Surrogate-model predictions

## Cu<sub>3</sub>Au(111) on top of B-type pentoxide-structured Ta<sub>2</sub>O<sub>5</sub>(111)
surrogate r2SCAN+rVV10 results
remark: this method failed a lab check: a work of adhesion's change between two substrates
work of separation: 0.85 J/m²

## MgGeP<sub>2</sub>(100) [I-42d] with a NbIr(100) [P4/mmm] overlayer
surrogate r2SCAN+rVV10 results
remark: this method failed a lab check: work of separation
work of separation: 3.39 J/m²

## Ag(111) on top of tugarinovite-structured WO<sub>2</sub>(111)
surrogate r2SCAN+rVV10 results
remark: this method has passed no lab check, and failed one on pairs that react
work of separation: 1.21 J/m²

## Ag<sub>2</sub>BaGeS<sub>4</sub>(001) [I-42m] with a Pt<sub>2</sub>Ge(10-11) [P-62m] overlayer
surrogate r2SCAN+rVV10 results
remark: this method failed a lab check: work of separation
work of separation: 1.14 J/m²

## Im-3m Cs(110) on Fd-3m LiGa(111)
surrogate r2SCAN+rVV10 results
work of separation: 0.37 J/m²

## BaO(100) [Fm-3m] with a LaCuO<sub>3</sub>(01-12) [R-3c] overlayer
surrogate r2SCAN+rVV10 results
remark: this method failed a lab check: work of separation
work of separation: 2.68 J/m²

## Pm-3m NdZn(111) on Fd-3m LaMg2(100)
surrogate r2SCAN+rVV10 results
work of separation: 2.09 J/m²

## HoS(100) [Fm-3m] with a Zr<sub>5</sub>Al<sub>3</sub>C(10-10) [P6<sub>3</sub>/mcm] overlayer
surrogate r2SCAN+rVV10 results
work of separation: 1.59 J/m²

## FeAs<sub>2</sub>(010) [Pnnm] with a TiRu(100) [Pm-3m] overlayer
surrogate r2SCAN+rVV10 results
remark: this method failed a lab check: work of separation
work of separation: 3.29 J/m²

## CdCN<sub>2</sub>(01-12) [R-3m] with a Rh(111) [Fm-3m] overlayer
surrogate r2SCAN+rVV10 results
remark: this method failed a lab check: work of separation
work of separation: 1.35 J/m²

## Al(001) on top of scheelite-structured CaMoO<sub>4</sub>(001)
surrogate r2SCAN+rVV10 results
remark: this method failed a lab check: a work of adhesion's change between two substrates
work of separation: 0.92 J/m²

## I4/mcm Co2B(101) on Cmcm TaB(001)
surrogate r2SCAN+rVV10 results
work of separation: 4.21 J/m²

## CdCl<sub>2</sub>(0001) [R-3m] with a CoSi<sub>2</sub>(111) [Fm-3m] overlayer
surrogate r2SCAN+rVV10 results
remark: this method failed a lab check: work of separation
work of separation: 0.34 J/m²

## Pb(100) [Fm-3m] with a RuAl(111) [Pm-3m] overlayer
surrogate r2SCAN+rVV10 results
work of separation: 2.83 J/m²

## P4/nmm InBi(102) on P63/mmc CuAlO2(11-20)
surrogate r2SCAN+rVV10 results
remark: this method failed a lab check: work of separation
work of separation: 0.61 J/m²

## KCuO<sub>2</sub>(010) [Cmcm] with a SnSe(010) [Cmcm] overlayer
surrogate r2SCAN+rVV10 results
work of separation: 0.23 J/m²

## Ta<sub>2</sub>GaC(0001) [P6<sub>3</sub>/mmc] with a NdTe(100) [Fm-3m] overlayer
surrogate r2SCAN+rVV10 results
work of separation: 2.16 J/m²

## NdZn(110) [Pm-3m] with a Nb<sub>3</sub>Sn(110) [Pm-3n] overlayer
surrogate r2SCAN+rVV10 results
work of separation: 3.12 J/m²

## CaHI(001) [P4/nmm] with a WB(001) [I4<sub>1</sub>/amd] overlayer
surrogate r2SCAN+rVV10 results
remark: this method failed a lab check: work of separation
work of separation: 0.25 J/m²

## Bi<sub>2</sub>In<sub>4</sub>S<sub>9</sub>(100) [P2<sub>1</sub>/m] with a LiTl(100) [Pm-3m] overlayer
surrogate r2SCAN+rVV10 results
remark: this method failed a lab check: work of separation
work of separation: 1.18 J/m²

## SrZnO<sub>2</sub>(001) [Pnma] with a Co(0001) [P6<sub>3</sub>/mmc] overlayer
surrogate r2SCAN+rVV10 results
remark: this method failed a lab check: work of separation
work of separation: 1.72 J/m²

## Fd-3m LiZn(111) on Fm-3m Cu(111)
surrogate r2SCAN+rVV10 results
work of separation: 2.12 J/m²

## HfMo<sub>2</sub>(110) [Fd-3m] with a PrMg(110) [Pm-3m] overlayer
surrogate r2SCAN+rVV10 results
work of separation: 3.14 J/m²

## RbLaO<sub>2</sub>(0001) [R-3m] with a TiO<sub>2</sub>(110) [P4<sub>2</sub>/mnm] overlayer
surrogate r2SCAN+rVV10 results
work of separation: 0.45 J/m²

## TbMg(110) [Pm-3m] with a NiGe(001) [Pnma] overlayer
surrogate r2SCAN+rVV10 results
work of separation: 2.51 J/m²

## Sc<sub>2</sub>O<sub>2</sub>S(0001) [P6<sub>3</sub>/mmc] with a LiCl(100) [Fm-3m] overlayer
surrogate r2SCAN+rVV10 results
work of separation: 0.29 J/m²

## Na(100) [Im-3m] with a NbGa<sub>3</sub>(001) [I4/mmm] overlayer
surrogate r2SCAN+rVV10 results
work of separation: 1.07 J/m²

## Pm-3m CoAl(110) on Fm-3m BaF2(110)
surrogate r2SCAN+rVV10 results
remark: this method failed a lab check: work of separation
work of separation: 0.41 J/m²

## Zn(0001) on top of rock salt-structured LiF(110)
surrogate r2SCAN+rVV10 results
remark: this method failed a lab check: a work of adhesion's change between two substrates
work of separation: 0.45 J/m²

## Pt<sub>2</sub>Si(101) [I4/mmm] with a Nb<sub>3</sub>Ge(100) [Pm-3n] overlayer
surrogate r2SCAN+rVV10 results
work of separation: 3.89 J/m²

## I41/amd Sn(110) on P63/mmc Zr3Al3C5(0001)
surrogate r2SCAN+rVV10 results
work of separation: 1.84 J/m²

## P63/mmc Mo2GaC(0001) on I-42d CuBSe2(110)
surrogate r2SCAN+rVV10 results
remark: this method failed a lab check: work of separation
work of separation: 2.96 J/m²